Within ML-r²SCAN+rVV10, GaNi<sub>3</sub>S<sub>2</sub> in P6<sub>3</sub>/mmc, no. 194 is found to have an average imaginary part of the interband relative permittivity (800–2500 nm) of 25.
Ir<sub>4</sub>Zn<sub>2</sub>MgHf<sub>6</sub>Y in F-43m, no. 216 was studied in ML-r2SCAN meta-GGA, where its average imaginary part of the interband relative permittivity (800–2500 nm) equals 35.
Ga<sub>12</sub>CrDy<sub>4</sub> in Im-3m, no. 229 was studied in ML-r2SCAN meta-GGA, where its average imaginary part of the interband relative permittivity (800–2500 nm) equals 53.
In<sub>2</sub>Au<sub>9</sub>La in R-3m, no. 166 was studied in ML-r2SCAN meta-GGA, where its average imaginary part of the interband relative permittivity (800–2500 nm) equals 48.